Estimated by a model fitted to DFT

{"compound": "Al(001) on BaSO4(100) (baryte structure)", "method": "surrogate r²SCAN+rVV10", "remark": "this method failed a lab check: a work of adhesion's change between two substrates", "interfacial work of separation [J/m2]": 0.52}
{"compound": "hexagonal WC(10-10)/hexagonal Si3N4(10-10)", "method": "surrogate r²SCAN+rVV10", "remark": "this method failed a lab check: work of separation", "interfacial work of separation [J/m2]": 2.59}